1. AlGa4Pd3Ru4Pt3 [P-3m1, No. 164]: ML-r2SCAN interband imaginary permittivity ε″ at 1 eV 37.8
2. SrRuRhGe2 [R3m]: ML-r2SCAN interband imaginary permittivity ε″ at 1 eV 16.5
3. BaAgSiGe2 [I-4m2]: ML-r2SCAN interband imaginary permittivity ε″ at 1 eV 21.9
4. CuSiB8IrRu [P-4]: ML-r2SCAN interband imaginary permittivity ε″ at 1 eV 22.1
5. Pd9Si2Sn [P4/mmm, No. 123]: ML-r2SCAN interband imaginary permittivity ε″ at 1 eV 39.5
6. Nb6CuMo [Amm2, No. 38]: ML-r2SCAN interband imaginary permittivity ε″ at 1 eV 64
7. Ca2NiPd3Zn4 [P-4m2, No. 115]: ML-r2SCAN interband imaginary permittivity ε″ at 1 eV 41.9
8. Nb2CoCu [Fm-3m]: ML-r2SCAN interband imaginary permittivity ε″ at 1 eV 49.9
9. Y4Sc5Te2Se5O2 [P3m1]: ML-r2SCAN interband imaginary permittivity ε″ at 1 eV 20.2
10. Ti4Mg3Zn [Pmmm, No. 47]: ML-r2SCAN interband imaginary permittivity ε″ at 1 eV 34.9
11. La6MgAl9Au2 [P4/mmm]: ML-r2SCAN interband imaginary permittivity ε″ at 1 eV 42.8
12. Ru5P [Cmmm, No. 65]: ML-r2SCAN interband imaginary permittivity ε″ at 1 eV 75
13. Au2Zn5 [C2/c, No. 15]: ML-r2SCAN interband imaginary permittivity ε″ at 1 eV 45.8
14. HfNbNiP [P2_1/m, No. 11]: ML-r2SCAN interband imaginary permittivity ε″ at 1 eV 26.3
15. SrZn11Sn [C2/m, No. 12]: ML-r2SCAN interband imaginary permittivity ε″ at 1 eV 73
16. AgAu6Ga2 [Amm2, No. 38]: ML-r2SCAN interband imaginary permittivity ε″ at 1 eV 56.0